Formula  Symmetry  Case  Functional  Remark  Result
marcasite-type nickel diantimonide(101) slab  -  -  ML-DFT-r2SCAN  -  E_surf 0.66 J/m^2
Hg2CoPbO6  #2  -  ML-r²SCAN+U  -  effective mass of holes 3.5 m_0
Cu2AlGaTe4  #121  vacancy-mediated copper self-diffusion, ion charge: 1, path: the easiest  ML-HSE06 on a learned potential's paths  -  migration barrier 0.89 eV
potassium metasilicate  #12  -  ML-DFT-HSE06  -  estimated bandgap 5.64 eV
RbNaTiGe3S15  P21/m  -  ML-r²SCAN+rVV10  -  estimated bandgap 1.48 eV
amorphous Nb0.97Na0.03O2.44  -  -  ML-DFT-r2SCAN  a learned potential made the glass  static dielectric constant ε0 24.3
PbO2  Pa-3  (110) surface, from the bulk band edges  ML-DFT-r2SCAN  -  VBM depth below vacuum 7.10 eV
Ca2AlVO6  P21/c  -  ML-DFT-r2SCAN  -  heat of formation -3.13 eV atom⁻¹